Learned estimates of DFT results (not calculations)

1. tetragonal tungsten iron boride WFe5B2(112) slab [I4/mcm]: an ML model of the study of adsorption in HSE06+D4 (starting from r²SCAN's structures) E_ads(H) from HSE06+D4 -1.03 eV